According to ML-r²SCAN, TaNi7 (P-6m2) has a resistivity at 300 K of 29.9 μΩ cm.

At the ML-r2SCAN+rVV10 level, the (131) face of Y6GaTe2S3 (C2/m) shows a work function of 3.00 eV.

At the ML-r2SCAN+rVV10 level, the NiSi2(110)/1L α-In2Se3 (tetrahedral In down) junction shows a unrelaxed work of separation of 0.33 J/m².

At the ML-r²SCAN level, Mg4Ga3Ag (Pmm2) shows a shear modulus of 23.4 GPa.